Learned estimates of DFT results for real and hypothetical materials (not simulated directly).

Q: What does ML-r2SCAN meta-GGA give for Sr₂Mn₂As₂O [C2/m] (300 K)?
A: The isotope-pure lattice thermal conductivity (LTC) is 4.0 W/mK.